{"formula": "Ru2GeZr", "sg": "P4/mmm, tetragonal", "xc": "ML-r²SCAN", "reflectivity (633 nm) [%]": 50}
{"formula": "Ru3RhZn2", "sg": "P4/mmm, tetragonal", "xc": "ML-r²SCAN", "reflectivity (633 nm) [%]": 70}
{"formula": "Y3Ru2Ge7", "sg": "Cmmm, orthorhombic", "xc": "ML-r²SCAN", "reflectivity (633 nm) [%]": 53}
{"formula": "La8As3Se5", "sg": "I4/m, tetragonal", "xc": "ML-r²SCAN", "reflectivity (633 nm) [%]": 13}
{"formula": "Sr3IrIn", "sg": "Pmmn", "xc": "ML-r²SCAN", "reflectivity (633 nm) [%]": 47}
{"formula": "LaRu2Rh", "sg": "P4/mmm", "xc": "ML-r²SCAN", "reflectivity (633 nm) [%]": 67}
{"formula": "SrPd3Si", "sg": "P4mm, tetragonal", "xc": "ML-r²SCAN", "reflectivity (633 nm) [%]": 57}
{"formula": "Rh3Ga2Sn", "sg": "P-3m1, trigonal", "xc": "ML-r²SCAN", "reflectivity (633 nm) [%]": 46}
{"formula": "ScGeP", "sg": "P4/nmm, tetragonal", "xc": "ML-r2SCAN+rVV10", "reflectivity (633 nm) [%]": 47}
{"formula": "IrCu3", "sg": "P4/nmm, tetragonal", "xc": "ML-r²SCAN", "reflectivity (633 nm) [%]": 70}
{"formula": "Ni2IrSb", "sg": "P4/mmm", "xc": "ML-r²SCAN", "reflectivity (633 nm) [%]": 63}
{"formula": "Li2Al3BC2", "sg": "P3m1, trigonal", "xc": "ML-r²SCAN", "reflectivity (633 nm) [%]": 33}
{"formula": "Ca3Al10Pb3Cl2", "sg": "P63/mcm, hexagonal", "xc": "ML-r²SCAN", "reflectivity (633 nm) [%]": 58}
{"formula": "Ir3Au2", "sg": "R-3, rhombohedral", "xc": "ML-r²SCAN", "reflectivity (633 nm) [%]": 74}
{"formula": "MgNi4Zn3", "sg": "R-3m", "xc": "ML-r²SCAN", "reflectivity (633 nm) [%]": 61}
{"formula": "LaYFe2Co2Au2", "sg": "P-4, tetragonal", "xc": "ML-r²SCAN", "reflectivity (633 nm) [%]": 57}